{"compound": "PbO", "space_group": "Pbcm", "system": "point defect Tl(Pb)", "method": "ML-r2SCAN+rVV10 with HSE06 band edges", "remark": "further charges may be stable", "E(0/-1) - E_VBM [eV]": 0.88}
{"compound": "Sr₃As₄", "space_group": "Fdd2", "system": "point defect S(As)", "method": "ML-DD-RSH-CAM", "remark": "further charges may be stable", "E(0/-1) - E_VBM [eV]": 0.73}
{"compound": "Ca₆Sb₂AsP", "space_group": "P2₁/c", "system": "point defect Si(Sb)", "method": "ML-HSE06 hybrid DFT", "remark": "further charges may be stable", "E(0/-1) - E_VBM [eV]": 0.72}
{"compound": "Be₂TeSe", "space_group": "I-42d", "system": "point defect Sn(Te)", "method": "ML-r2SCAN with HSE06 band edges", "remark": "further charges may be stable", "E(0/-1) - E_VBM [eV]": 1.58}
{"compound": "Ba₇Zr(BO₃)₆", "space_group": "R-3", "system": "point defect K(Ba)", "method": "ML-HSE06 hybrid DFT", "remark": "further charges may be stable", "E(0/-1) - E_VBM [eV]": 0.71}
{"compound": "Ag₂CaGeS₄", "space_group": "I-4", "system": "point defect V(Ca)", "method": "ML-r2SCAN with HSE06 band edges", "remark": "further charges may be stable", "E(0/-1) - E_VBM [eV]": 0.51}
{"compound": "MgCuP", "space_group": "Pnma", "system": "point defect N(P)", "method": "ML-r2SCAN with HSE06 band edges", "remark": "further charges may be stable", "E(0/-1) - E_VBM [eV]": 0.51}
{"compound": "MgCd₂Se₂S", "space_group": "Cmc2₁", "system": "point defect Sb(Se)", "method": "ML-r2SCAN+rVV10 with HSE06 band edges", "remark": "further charges may be stable", "E(0/-1) - E_VBM [eV]": 1.36}